# A fitted model's guesses for possibly hypothetical materials (not simulated directly)

[ML-r2SCAN and r2SCAN+rVV10] BiGeTe3 (P-31m, no. 162): ε(0) = 28.1
[ML-DFT-r2SCAN] C14H15NO4 (P-1): ε(0) = 4.04
[ML-DFT-r2SCAN] Na3PS2 (P-6, no. 174): ε(0) = 8.0
[ML-DFT-r2SCAN] LaS3Sc (Pnma, no. 62): ε(0) = 22.2